According to ML-r²SCAN+U, monoclinic Cs(WO2)2(C2O4)2(OH)·H2O (space group No. 11) has a hole mass of 10.4 m_e.

According to ML-r²SCAN+U and HSE06, monoclinic CrV3O9 (space group No. 14) has a total (electronic + ionic) dielectric constant of 8.4.

According to ML-r²SCAN+rVV10, amorphous Al2O3-La2O3-Ta2O5 (30 mol% La2O3 and 28 mol% Ta2O5, balance Al2O3) (remark: a learned potential made the glass) has a material density of 5.91 g/cc.

According to ML-r2SCAN, the (001) surface plane of monoclinic Ti16GaSi31 (space group No. 5) has a work function Φ of 4.14 eV.